Surrogate-model predictions

When a Fe(110) (Im-3m)/Ta3B2(111) (P4/mbm) junction is calculated with surrogate r²SCAN+rVV10, the work of separation is 4.9 J/m².

When P-3m1 SiTe2(01-11) on R-3 CaPdF6(11-20) is calculated with surrogate r²SCAN+rVV10 (remark: this method failed a lab check: work of separation), the work of separation is 1.4 J/m².